{"compound": "ScMn12", "space_group": "I4/mmm", "method": "ML-r2SCAN", "unscreened plasma frequency [eV]": 1.5}
{"compound": "NbAl", "space_group": "Pnma, No. 62", "method": "ML-r2SCAN", "unscreened plasma frequency [eV]": 2.9}
{"compound": "CrAu9Al2", "space_group": "P4/mmm", "method": "ML-r2SCAN", "unscreened plasma frequency [eV]": 5.5}
{"compound": "TaNb2VTe8", "space_group": "C2", "method": "ML-r2SCAN+rVV10", "unscreened plasma frequency [eV]": 1.4}
{"compound": "YRh₂Sb₂", "space_group": "P4/nmm, No. 129", "method": "ML-r2SCAN", "unscreened plasma frequency [eV]": 3.9}
{"compound": "Mn₂CoIn", "space_group": "Imm2, No. 44", "method": "ML-r2SCAN", "unscreened plasma frequency [eV]": 2.2}
{"compound": "Lu₄SnPSe₂", "space_group": "P3̄, No. 147", "method": "ML-r2SCAN+rVV10", "unscreened plasma frequency [eV]": 3.3}
{"compound": "Y₆Mg₅Al", "space_group": "Cmmm, No. 65", "method": "ML-r2SCAN", "unscreened plasma frequency [eV]": 2.8}
{"compound": "Sc₅Ga₄Si₄W₂", "space_group": "P1, No. 1", "method": "ML-r2SCAN", "unscreened plasma frequency [eV]": 2.1}
{"compound": "NiPdTe₂", "space_group": "P1̄, No. 2", "method": "ML-r2SCAN", "unscreened plasma frequency [eV]": 3.5}
{"compound": "MnPd₉Te₂", "space_group": "P4/mmm, No. 123", "method": "ML-r2SCAN", "unscreened plasma frequency [eV]": 2.9}
{"compound": "KAl₃Ge", "space_group": "P4/nmm, No. 129", "method": "ML-r2SCAN+rVV10", "unscreened plasma frequency [eV]": 4.4}
{"compound": "InOsNi", "space_group": "Imma, No. 74", "method": "ML-r2SCAN", "unscreened plasma frequency [eV]": 4.2}
{"compound": "Ba₈Ag₁₀RhAu₃", "space_group": "I4̄, No. 82", "method": "ML-r2SCAN", "unscreened plasma frequency [eV]": 2.0}
{"compound": "Ca3Ag2As", "space_group": "P-3m1", "method": "ML-r2SCAN", "unscreened plasma frequency [eV]": 3.1}
{"compound": "MgZnCu₂Pd₅", "space_group": "R3c, No. 161", "method": "ML-r2SCAN, from the Fermi surface", "average unscreened plasma frequency [eV]": 5.1}